These calculated values have been blurred a little, so none is exact

Crystal	Space group	Case	Functional	Remark	(4-/6-) charge transition level above the VBM [eV]
polar orthorhombic HfO2	Pca21	titanium–oxygen complex (Ti_Hf–O_i)	approximate HSE06 hybrid DFT	Ti_Hf–O_i(-6) may not be converged	5.72